formula, theory, remark, work of separation W_sep [J m-2]
TiB2(0001) (P6/mmm) covered by Ta2C(0001) (P-3m1), ML-r²SCAN+rVV10, this method failed a lab check, 6.96